Properties predicted by machine learning for materials that may not exist:

ML-r2SCAN run on CHf2 (#166), (0001) surface finished: electron work function = 4.65 eV
ML-r²SCAN+rVV10 run on In6Mg4Pd5Pt5 (#225), (1 1 0) surface finished: electron work function = 4.46 eV